Estimates for ideal, clean interfaces

[ML-r2SCAN+rVV10] Pm-3m CoAl(110) on P6/mmm MgB2(0001): ideal work of separation = 4.5 J m-2
[ML-r2SCAN+rVV10] cubic TaN(100)/Po(100) interface: ideal work of separation = 1.19 J m-2